1. Sr-Ni-Pt compound Sr3Ni8Pt (No. 166): ML-r²SCAN N(E_F) 0.631 per eV per atom